Predictions of a model fitted to DFT for known or invented materials

PtSn2 on InGaP2(001) was studied in ML-r2SCAN with HSE06 band edges (remark: this method failed a lab check), where its hole Schottky barrier equals 0.75 eV. titanium phosphide on germanium(110) was studied in ML-r2SCAN with HSE06 band edges (remark: this method failed a lab check), where its hole Schottky barrier equals 0.13 eV. Within ML-r2SCAN with HSE06 band edges, LaB6 on diamond(111) (remark: this method failed a lab check) is found to have a hole Schottky barrier of 1.18 eV. ZrRu2 on F-terminated diamond(110) was studied in ML-r2SCAN with HSE06 band edges (remark: this method failed a lab check), where its hole Schottky barrier equals 4.53 eV. Within ML-r2SCAN with HSE06 band edges, Nb3Ga on diamond(001) (remark: this method failed a lab check) is found to have a hole Schottky barrier of 1.38 eV. Within ML-r2SCAN with HSE06 band edges, Nb3Rh on Si(001) (remark: this method failed a lab check) is found to have a hole Schottky barrier of 0.71 eV. cobalt distannide on SiGe(110) was studied in ML-r2SCAN with HSE06 band edges (remark: this method failed a lab check), where its hole Schottky barrier equals 0.25 eV. MoNi3 on c-BN(001) was studied in ML-r2SCAN with HSE06 band edges (remark: this method failed a lab check), where its hole Schottky barrier equals 2.34 eV.